Surrogate-model predictions for known or invented materials:

[ML-r2SCAN+rVV10] AuSbS₂ (Aea2), (001) surface, from the bulk band edges: E_vac − E_VBM = 5.25 eV
[ML-r2SCAN+rVV10 with HSE06 band edges] Bi₂Te₃ monolayer/RuAl(110) interface (remark: this method failed a lab check): n-SBH = -0.53 eV
[ML-r2SCAN+rVV10] ZrSe₃ monolayer/Sn(101) interface: unrelaxed interfacial cleavage energy = 0.73 J/m^2
[ML-r2SCAN+rVV10] P63/mcm Ti5Si3(0001) on Pnma GdAlO3(110) (remark: this method failed a lab check): work of separation W_sep = 2.33 J/m^2